Crystal, Symmetry, Case, Method, Remark, Result
BiGeTe3, R-3, -, ML-r²SCAN+rVV10, -, compression modulus 24 GPa
Hf7 O16 Sn1, P-1, Sn-site Nb, ML-r²SCAN with HSE06 band edges, further charges may be stable, acceptor level (0/1−) above Ev 4.4 eV
stack of two HgBi2S4 monolayers, -, -, ML-r²SCAN+rVV10, this method failed a lab check, work of separation W_sep 0.50 J m⁻²
(101) Ag1 F6 K1 Ni1 surface, P4/nmm, -, ML-r²SCAN+U, -, VBM depth below vacuum 7.9 eV
Te5 Tl1 Zr4, I4/mmm, -, ML-HSE06, -, predicted electronic band gap 0.0 eV
melt-quenched amorphous P0.63Nb0.37O2.5, -, -, ML-r2SCAN, a learned potential made the glass, zero-frequency dielectric constant 11
Cr1 O3 Sc1, Pna21, "O-site Cl, in the growth that favours it most", ML-r²SCAN with HSE06 band edges, further charges may be stable, energy of defect formation with the Fermi level at the gap centre 2.5 eV
As1 Mn3 Os2 Te1 V1, P4mm, -, ML-r2SCAN, -, E_f -0.2 eV atom⁻¹
LaYO3/SrSnO3 on Ca0.5Pb0.5HfO3(001), -, -, an ML model of a dielectric-dependent hybrid + SOC, this method failed a lab check, valence band step from SrSnO3 to LaYO3 0.7 eV
Ni6PtTe5, C2/m, -, ML-r²SCAN+rVV10, -, predicted electronic band gap 0.0 eV
CoSi on an AlGaN2(0001) substrate, -, -, ML-r2SCAN, -, interfacial energy 2.0 J m⁻²
Au4 Ga3 N1 Sr2, P-4m2, -, ML-r2SCAN, -, plasma energy ħω_p 4.2 eV